Calculated results with some random noise added

{"formula": "monoclinic HfO₂", "sg": "P2₁/c", "case": "complex of Zr on the Hf site and Cu at an interstitial site (Zr_{Hf}–Cuᵢ)", "xc": "approximate hybrid DFT (HSE06)", "(+3/+2) level relative to the valence band maximum [eV]": 0.43}